Estimated by a model fitted to DFT

hexagonal Ta5N6(0001)/cubic C(111) interface; ML-estimated r2SCAN+rVV10 (remark: this method failed a lab check: work of separation); work of separation 4.41 J/m²
tetragonal Sn(110)/orthorhombic BaCeO3(001) interface; ML-estimated r2SCAN+rVV10 (remark: this method failed a lab check: work of separation); work of separation 0.94 J/m²
I4/mmm HfH2(101) on Pbam Ca2SnO4(010); ML-estimated r2SCAN+rVV10 (remark: this method failed a lab check: work of separation); work of separation 2.81 J/m²
orthorhombic PdGe(111)/cubic MgAg(100) interface; ML-estimated r2SCAN+rVV10; work of separation 2.28 J/m²